# Output of a DFT surrogate for materials that may not exist (not simulated directly)

Crystal  Space group  Functional  K0 [GPa]
rhombohedral LuAgS2  R-3m  ML-r²SCAN  65